Estimates for ideal, clean interfaces

Crystal; Method; Remark; Ideal work of separation [J/m²]
thorium oxysulfide (001)/Sr3Sn2O7(100); estimated r2SCAN+rVV10; -; 0.8
P4/mmm TiAl(101) on P6222 NbSi2(0001); estimated r2SCAN+rVV10; -; 4.2
rubidium germanium iodide (110)/silver bromide (100); estimated r2SCAN+rVV10; -; 0.3
Imm2 Cu2GeTe3(101) on P21/m MoTe2(001); estimated r2SCAN+rVV10; -; 0.5
Fm-3m GeTe(111) on P-3m1 SrMg2Bi2(0001); estimated r2SCAN+rVV10; -; 0.5
I41/amd Sn(100) on C2/m NbSb2(20-1); estimated r2SCAN+rVV10; -; 1.3
silicon(110)/thallium bromide (100); estimated r2SCAN+rVV10; -; 0.7
cerium(001)/B-terminated hafnium diboride (0001); estimated r2SCAN+rVV10; this method has passed no lab check, and failed one on pairs that react; 5.1
P213 PtAl(110) on Pnnm PtGe2(110); estimated r2SCAN+rVV10; -; 2.6
Pt3Sn(111) on WSi2(001) (molybdenum disilicide structure); estimated r2SCAN+rVV10; this method has passed no lab check, and failed one on pairs that react; 3.6
TiIr3(111)/Pd3Sn(111); estimated r2SCAN+rVV10; -; 4.2
Pm-3m YAg(110) on R-3 Mo3Te4(10-11); estimated r2SCAN+rVV10; -; 1.8
Fm-3m GeTe(100) on P63/mmc BaAgP(10-10); estimated r2SCAN+rVV10; -; 0.7
nickel(111)/tetragonal zirconia-structured hafnium oxide (001); estimated r2SCAN+rVV10; this method failed a lab check: a work of adhesion's change between two substrates; 1.4
yttrium antimonide (100)/tantalum monoboride (001); estimated r2SCAN+rVV10; -; 2.6
TiW(100) [bcc (100)]/actinium(100); estimated r2SCAN+rVV10; -; 2